ML estimates for possibly hypothetical materials (not calculations).

Within ML-r2SCAN+rVV10 with HSE06 band edges, C2/c Pd5B2(100) on Fm-3m Na2S(111) (remark: this method failed a lab check) is found to have a hole barrier height of 2.52 eV.